Machine-learning estimates, not calculations

baddeleyite (ZrO<sub>2</sub>), O<sub>Zr</sub>–Si<sub>Zr</sub> complex by ML-estimated HSE06 (remark: shallow levels aren't counted) => transition level ε(3+/2+) measured from the VBM 0.4 eV
GeO2 (space group P42/mnm), W migration by the interstitial mechanism, rutile, charge +2 by ML-r2SCAN => migration barrier 2.05 eV
c-In<sub>2</sub>O<sub>3</sub>, W<sub>In</sub>–Cl<sub>i</sub> complex by ML-HSE06 (remark: shallow levels aren't counted) => transition level ε(3+/2+) measured from the VBM 2.38 eV
HfZrO<sub>4</sub> (space group Pc), Li<sub>Hf</sub>–Sc<sub>Hf</sub> complex, an ordered alloy by estimated HSE06 (remark: shallow levels aren't counted) => transition level ε(1−/2−) measured from the VBM 1.44 eV